Machine-learning estimates, not calculations

Formula & Symmetry & Case & Theory & Remark & Result \\
\hline
2H-WSe2 & - & F replacing a Se atom paired with Na substituting for W & estimated HSE06 & - & charge-conserving binding energy for F_Se(+1) + Na_W(-2) → F_Se–Na_W(-1) 2.59 eV \\
SiGe, ordered as zinc blende (the real alloy is random) & - & C substituting for Si adjacent to a single C interstitial & ML-estimated HSE06 & - & stabilization energy of the pair in C_Si(0) + C_i(+1) → C_Si–C_i(+1) 1.26 eV \\
HfZrO4 & Pc & In_Hf-Zn_Hf complex, an ordered alloy & ML-predicted HSE06 & - & neutral binding energy 0.8 eV \\
monoclinic ZrO2 & - & nearest-neighbor pair of an extra, interstitial Cl atom and Ta in place of one Zr atom & surrogate HSE06 & - & binding energy associated with Ta_Zr(0) + Cl_i(-1) → Ta_Zr–Cl_i(-1) 0.35 eV \\
2H-MoS2 & - & Ta_Mo-O_i complex & estimated HSE06 & - & pair binding energy for a Fermi level at the valence band's top 0.11 eV \\
wurtzite GaN & P63mc & nearest-neighbor pair of the gallium vacancy and substitutional hafnium on the gallium sublattice & ML-estimated HSE06 & shallow levels aren't counted & ε(+1/0) referenced to the valence band edge 0.79 eV \\
GeO2 & P3121 & P in interstitial configuration [+1], α-quartz & surrogate r2SCAN & - & long-range migration barrier 1.21 eV \\
quartz (SiO2) & P3221 & Cu-on-Si substitution paired with the Se_O substitutional defect at nearest-neighbour distance & ML-HSE06 & - & binding energy of the complex formed via Cu_Si(-3) + Se_O(0) → Cu_Si–Se_O(-3) 1.15 eV \\
La2O3 & P-3m1 & P interstitial with charge +1, hexagonal & ML-predicted r2SCAN & - & long-range migration barrier 1.16 eV \\
wurtzite AlN & - & nearest-neighbour configuration of the Zr-on-Al substitution and a single Zn atom replacing Al & ML-HSE06 & - & defect-pair binding energy for Zn_Al(0) + Zr_Al(+1) → Zn_Al–Zr_Al(+1) 0.16 eV \\
4H-CSi & - & Pt-for-Si substitution next to a vanadium-for-Si substitution & ML-predicted HSE & - & pair binding energy (positive if bound) for Pt$_{\mathrm{Si}}^{×}$ + vanadium$_{\mathrm{Si}}^{×}$ → (Pt$_{\mathrm{Si}}$–vanadium$_{\mathrm{Si}}$)$^{×}$ 0.57 eV \\
2H-WS2 & P63/mmc & complex of C in place of one S atom and a Zr atom occupying a W site & ML-predicted HSE06 & shallow levels aren't counted & energy of the -1/-2 transition above the valence band top 0.82 eV \\